Please note that all values here are machine-learned estimates of the indicated method's results, not actual calculations or measurements. Some random noise has been added.

For reference, the ML-predicted r2SCAN relaxed adhesion energy (work per area to split the interface, minimized over which surface keeps the impurity) for B-ended Mo2B(001) (CuAl2 structure) covered first with Mg impurities at 8.2e14 cm⁻² and then with In(101) (remark: not checked against measurements) is about 1.59 J/m2.
For reference, the ML-predicted HSE06 interstitial trapping energy (energy before capture minus energy after, neutral charge states throughout) for interstitial Mo trapped by a vacancy with four Sn on neighbouring lattice sites in germanium is 2.1 eV.
ML-predicted HSE06 | the 1NN complex of substitutional O on the N site with Bi occupying one Si site in Si3N4 (P63/m) | defect-pair binding energy (all species neutral, positive for attraction) | 1.9 eV
The value we adopt for the ML-predicted HSE06 attachment energy (one extra neutral interstitial joining a neutral cluster, positive if bound) of the W interstitial bound to a monovacancy with one In substituted in its first shell in silicon is 2.21 eV.
For the first-neighbour pair formed by Re on the B sublattice and a vacancy on the B sublattice in BN (P63/mmc) (remark: all defects neutral), the ML-predicted HSE06 defect-pair binding energy is 4.17 eV.
In the case of 4H-SiC containing the Cr_i defect and one Cl atom in place of a host C atom as nearest neighbours, the pair binding energy (neutral charge states, negative if unbound) from ML-predicted HSE06 is about 1.5 eV.
ML-predicted r2SCAN relaxed work of separation for Ga2O3(100) (β-gallia structure) coated with Ca(001), with 4.6e14 S atoms per square centimetre at the boundary (remark: not checked against measurements): 1.32 J/m2.
For an interface between amorphous SiO2 and Si(001) containing a single N interstitial (remark: an idealized interface; a learned potential made the glass), the interfacial segregation energy (energy at the preferred interface site, taking the semiconductor interior as zero) expected from ML-predicted r2SCAN is about -1.9 eV.
Evaluating the association energy (energy released on pairing, with all species neutral) for a complex of C on the As sublattice and one Pd atom in place of a host Ga atom at nearest-neighbour separation in InGaAs2 with ML-predicted HSE06 gives 0.2 eV.
Within ML-predicted HSE06, the pairwise binding energy for a defect pair in anatase TiO2 with Fe on the Ti sublattice next to a vacant O site (remark: all defects neutral) comes to 3.3 eV.
For the AgMg(110)/MoB2(10-14) (rhombohedral MoB2 structure) stack with S at an areal density of 4.3 nm^-2 between the layers (remark: this method has passed no lab check, and failed one on pairs that react), the relaxed film-substrate work of separation expected from ML-predicted r2SCAN+rVV10 is about 1.8 J/m2.
Density functional theory with ML-predicted r2SCAN puts the solute segregation energy (energy with the dopant at its preferred interface site less that with it in the semiconductor) for B at an interstitial site at the interface of Si(110) with an overlayer of Mo3Si (remark: an idealized interface) at about -4.0 eV.
For a system consisting of Si (Fd-3m) containing a single Pt interstitial attached to a vacancy decorated with two Al on adjacent substitutional sites (remark: all defects neutral), the ML-predicted HSE06 stepwise interstitial binding energy is 4.1 eV.
For the minimum segregation energy (interface minus semiconductor interior, at the most favourable site) of an interface between W5Si3 and Si(111) containing Sn at a site normally held by Si (remark: an idealized interface), ML-predicted r2SCAN yields about -0.10 eV.
